# Surrogate-model predictions for possibly hypothetical materials

We ran ML-r2SCAN with hybrid band edges on GaN covered by amorphous Si2Ta2O9 (remark: a learned potential made the glass; this method failed a lab check) and found that its electron tunneling barrier is 1.89 eV.
We ran ML-r²SCAN on the (010) face of Ba3CsSi4 (P21/m, no. 11) and found that its adsorption energy E_ads of Cl at the r2SCAN level is -2.85 eV.
We ran ML-r²SCAN on Cu3VS4 (P-43m) and found that its valence-band hole effective mass is 0.83 m0.
When non-crystalline 75Al2O3–17Ta2O5–8La2O3 (mol%) is calculated with ML-r2SCAN+rVV10 (remark: a learned potential made the glass), the energy of formation is -3.24 eV per atom.
When orthorhombic O12P2WZr2 is calculated with ML-HSE06, the high-frequency dielectric constant is 2.83.
We ran ML-r²SCAN on CuLiO2Se2U2 (P-1, no. 2) and found that its bulk modulus is 74 GPa.
When Mn8FeCoSnGe (P21) is calculated with ML-r²SCAN, the G-modulus is 53 GPa.
We ran ML-HSE06 on Ir4Nb4NiZn7 (P21, no. 4) and found that its predicted band gap E_g is 0.00 eV.
We ran ML-r2SCAN+rVV10 on two-layer AgInP2Se6 (remark: this method failed a lab check) and found that its work of separation is 0.266 J m⁻².
We ran ML-r2SCAN+rVV10 on the NiAl(110)/Mg3Nb6O11(10-10) interface (remark: this method failed a lab check) and found that its work of separation is 1.89 J m⁻².
We ran ML-r2SCAN+U on FeLiO7P2 (P21, no. 4) (at T = 300 K) and found that its isotopically pure lattice thermal conductivity is 4.0 W/mK.
We ran ML-r²SCAN on the (103) face of Ag3Tl (I4/mmm, no. 139) and found that its surface energy is 0.69 J m⁻².
When non-crystalline Ga21Te55Se24 is calculated with ML-r2SCAN+rVV10 (remark: a learned potential made the glass), the density is 5.28 g/cm^3.
We ran ML-r2SCAN+rVV10 on Sn(100) on Si3N4(0001) (β-silicon nitride structure) (remark: this method failed a lab check) and found that its work of separation is 0.84 J m⁻².
We ran ML-r2SCAN+rVV10 on CdBi2Te4 (I-4) and found that its directionally averaged lattice thermal conductivity κ_l at 300 K for a monoisotopic composition (Peierls–Boltzmann equation, r2SCAN) is 0.89 W/mK.
We ran ML-r2SCAN+rVV10 with HSE06 band edges on the PrN(100)/Ba2BiSbO6(0001) interface (remark: 4f levels left out) and found that its valence band offset E_v(PrN) − E_v(Ba2BiSbO6) is 1.22 eV.